ML-r²SCAN predicts that La2Y9Lu [P4/mmm] has a cohesive energy of 4.05 eV/atom. ML-r²SCAN predicts that VNiZn [P4/nmm] has a cohesive energy of 3.75 eV/atom. ML-r²SCAN predicts that Nb3Ir2SnO [Fd-3m] has a cohesive energy of 6.60 eV/atom. ML-r²SCAN predicts that Sc2SnGe [P21/m] has a cohesive energy of 4.55 eV/atom.